Estimates from a network trained on simulations for possibly hypothetical materials

Within ML-r2SCAN+rVV10, Mo (110) on top of rock salt-structured MgO (001) (remark: this method failed a lab check) is found to have an ideal work of separation (W_sep) of 0.93 J m-2. Ni (111) on top of K2NiF4-structured Sr2TiO4 (001) was studied in ML-r2SCAN+rVV10 (remark: this method failed a lab check), where its ideal work of separation (W_sep) equals 1.14 J m-2.